Estimates, from a fitted model

# ML-estimated direct gap [eV]; ML-estimated E_g [eV]
Yb₂Te₄Co | 0.30 0.45
ordered Zn₀.₅Mg₀.₅V₂O₆ | 3.4 2.45
Sr₄LiTa₃S₁₂ (strontium lithium tantalum sulfide) | 1.5 1.66
K₃CuO₃ (potassium copper oxide) | 1.9 1.22
Ge₂OS | 2.1 1.86
Al₄SnC₄ (aluminum tin carbide) | 2.5 1.92
GeO₀.₁Se₀.₉ | 1.2 1.24
LaBiGa2S3Se3 | 2.1 1.58
SrEuDyAgSe₄ | 1.8 1.80
Li1.734Rb0.15Ni0.0384O | 3.8 3.62
Y₆Zn₂Os₆O₂₃ (yttrium zinc osmium oxide) | 0.54 0.39
In₀.₅₈₃₈Ga₀.₃₈₉₂Te (indium gallium telluride) | 0.44 0.48
CrAsTe3 | 0.62 0.23
MnSi₂ (manganese disilicide) | 0.9 0.62
Hf₃Er₄O₁₂ (hafnium erbium oxide) | 5.6 5.39
Zn₆Ag₃P₅ (zinc silver phosphide) | 1.2 1.11
PbO₁.₉₅F₀.₀₅ | 1.0 1.77
BaTiN₂ (barium titanium nitride) (P4/nmm, No. 129) | 1.8 1.60
C₀.₉Sn₀.₁ | 4.0 3.20
CaO₇Si₃ | 7.6 7.80